Surrogate-model predictions (not simulated directly).

When P-6m2 TaN(11-20) deposited on Fd-3m Ge(110), lattice match 3 is calculated with ML-r2SCAN+rVV10 (remark: this method failed a lab check), the interfacial work of separation is 2.7 J/m^2. We ran an ML model of a dielectric-dependent hybrid + spin-orbit coupling on the β-Ga1.75Al0.25O3/β-Ga2O3 heterojunction (substrate: β-Al1.25Ga0.75O3(−201)) (remark: this method failed a lab check) and found that its conduction band offset of β-Ga2O3 with respect to β-Al0.25Ga1.75O3 is -0.2 eV.